compound, symmetry, theory, K_0 [GPa]
La3PuW2O13, P213, ML-r2SCAN+U+rVV10, 95